{"compound": "CoSeO4·5H2O", "space_group": "P-1", "system": "H migration by the vacancy mechanism, charge: 3, path: the easiest", "method": "ML-HSE06 on a learned potential's paths", "diffusion energy barrier [eV]": 0.66}
{"compound": "Al4Mo3W3O24", "space_group": "C2/c", "system": "V_{Al} migration, ion charge: 3, path: the easiest", "method": "ML-HSE06 on a learned potential's paths", "diffusion energy barrier [eV]": 2.10}
{"compound": "P2O5 (phosphoric anhydride)", "space_group": "C2/c", "system": "V_{O} migration, ion charge: -2, path: the easiest", "method": "ML-r²SCAN on a learned potential's paths", "diffusion energy barrier [eV]": 1.28}
{"compound": "Cr (elemental chromium)", "space_group": "Im-3m", "system": "V_{Cr} migration, path: the easiest", "method": "ML-r²SCAN on a learned potential's paths", "diffusion energy barrier [eV]": 1.72}
{"compound": "TlSrAsO4", "space_group": "P212121", "system": "V_{Tl} migration, ion charge: 3, path: the easiest", "method": "ML-r²SCAN on a learned potential's paths", "diffusion energy barrier [eV]": 0.68}
{"compound": "ZrFeB4", "space_group": "Cm", "system": "V_{B} migration, path: the easiest", "method": "ML-r²SCAN on a learned potential's paths", "diffusion energy barrier [eV]": 1.07}
{"compound": "ZnCu7Te8", "space_group": "F-43m", "system": "Te hopping between interstitial positions, path: the easiest", "method": "ML-HSE06 on a learned potential's paths", "diffusion energy barrier [eV]": 0.32}
{"compound": "BaCuCrS3", "space_group": "Cmcm", "system": "Cu migration by the interstitial mechanism, charge: 2, path: the easiest", "method": "ML-HSE06 on a learned potential's paths", "diffusion energy barrier [eV]": 0.37}
{"compound": "NiPd6Zn", "space_group": "P4/mmm", "system": "V_{Pd} migration, path: the easiest", "method": "ML-r²SCAN on a learned potential's paths", "diffusion energy barrier [eV]": 0.84}
{"compound": "RbSc3B6MoO17", "space_group": "R-3", "system": "V_{B} migration, ion charge: 2, path: the easiest", "method": "ML-r²SCAN on a learned potential's paths", "diffusion energy barrier [eV]": 1.78}
{"compound": "V4Zn3Ni6B", "space_group": "P21/m", "system": "Zn migration by the interstitial mechanism, path: the easiest", "method": "ML-r²SCAN on a learned potential's paths", "diffusion energy barrier [eV]": 0.24}
{"compound": "Sr3Tl(SeN2)2F5", "space_group": "Cm", "system": "Sr hopping between interstitial positions, ion charge: 2, path: the easiest", "method": "ML-r²SCAN on a learned potential's paths", "diffusion energy barrier [eV]": 0.84}
{"compound": "Lu2SeS2", "space_group": "Pbcn", "system": "Se hopping between interstitial positions, ion charge: 1, path: the easiest", "method": "ML-HSE06 on a learned potential's paths", "diffusion energy barrier [eV]": 0.50}
{"compound": "SSn2", "space_group": "P6222", "system": "Sn migration by the vacancy mechanism, path: the easiest", "method": "ML-r²SCAN on a learned potential's paths", "diffusion energy barrier [eV]": 0.39}
{"compound": "BaV4S9", "space_group": "P4/n", "system": "v_{Ba} migration, ion charge: 2, path: the easiest", "method": "ML-r²SCAN+U on a learned potential's paths", "diffusion energy barrier [eV]": 1.94}
{"compound": "Nb2Co2InSb", "space_group": "I-42d", "system": "Nb hopping between interstitial positions, ion charge: 3, path: the easiest", "method": "ML-HSE06 on a learned potential's paths", "diffusion energy barrier [eV]": 1.38}
{"compound": "Sr6AlCr(BO3)6", "space_group": "Cc", "system": "Sr migration by the vacancy mechanism, charge: 2, path: the easiest", "method": "ML-HSE06 on a learned potential's paths", "diffusion energy barrier [eV]": 1.71}
{"compound": "CdS2", "space_group": "Pa-3", "system": "V_{S} migration, path: the easiest", "method": "ML-HSE06 on a learned potential's paths", "diffusion energy barrier [eV]": 1.03}
{"compound": "Be13C5N2", "space_group": "P-3m1", "system": "V_{N} migration, ion charge: 2, path: the easiest", "method": "ML-r²SCAN on a learned potential's paths", "diffusion energy barrier [eV]": 3.59}
{"compound": "AcAgO2", "space_group": "P4/mmm", "system": "O migration by the interstitial mechanism, path: the easiest", "method": "ML-r²SCAN on a learned potential's paths", "diffusion energy barrier [eV]": 0.93}
{"compound": "fcc zinc metal", "system": "V_{Zn} migration, path: the easiest", "method": "ML-r²SCAN on a learned potential's paths", "diffusion energy barrier [eV]": 0.24}
{"compound": "CaZnAu", "space_group": "Pnma", "system": "Au hopping between interstitial positions, path: the easiest", "method": "ML-r²SCAN on a learned potential's paths", "diffusion energy barrier [eV]": 0.41}
{"compound": "KNbO4", "space_group": "C2/c", "system": "V_{K} migration, ion charge: 3, path: the easiest", "method": "ML-HSE06 on a learned potential's paths", "diffusion energy barrier [eV]": 0.73}
{"compound": "In (indium metal)", "space_group": "Fm-3m", "system": "V_{In} migration, path: the easiest", "method": "ML-r²SCAN on a learned potential's paths", "diffusion energy barrier [eV]": 0.19}
{"compound": "beta-sodium azide", "system": "V_{N} migration, ion charge: -3, path: the easiest", "method": "ML-HSE06 on a learned potential's paths", "diffusion energy barrier [eV]": 0.52}
{"compound": "Zr2RuPtBi2", "space_group": "I-42d", "system": "Bi hopping between interstitial positions, ion charge: 2, path: the easiest", "method": "ML-r²SCAN on a learned potential's paths", "diffusion energy barrier [eV]": 0.90}
{"compound": "monoclinic dibarium titanate", "system": "V_{Ba} migration, ion charge: 2, path: the easiest", "method": "ML-r²SCAN on a learned potential's paths", "diffusion energy barrier [eV]": 1.61}
{"compound": "SrPdO3", "space_group": "Pbca", "system": "Sr migration by the vacancy mechanism, charge: 2, path: the easiest", "method": "ML-r²SCAN on a learned potential's paths", "diffusion energy barrier [eV]": 2.04}
{"compound": "MgSe (magnesium selenide)", "space_group": "P63mc", "system": "Mg hopping between interstitial positions, ion charge: 2, path: the easiest", "method": "ML-r²SCAN+rVV10 on a learned potential's paths", "diffusion energy barrier [eV]": 0.73}
{"compound": "TiV2O7", "space_group": "R-3", "system": "v_{V} migration, ion charge: 3, path: the easiest", "method": "ML-r²SCAN+U on a learned potential's paths", "diffusion energy barrier [eV]": 1.99}
{"compound": "Nb6PtPb", "space_group": "Pm-3", "system": "Pb hopping between interstitial positions, path: the easiest", "method": "ML-r²SCAN on a learned potential's paths", "diffusion energy barrier [eV]": 0.47}
{"compound": "AgCuSe2", "space_group": "P42/ncm", "system": "V_{Cu} migration, ion charge: 3, path: the easiest", "method": "ML-r²SCAN+rVV10 on a learned potential's paths", "diffusion energy barrier [eV]": 0.62}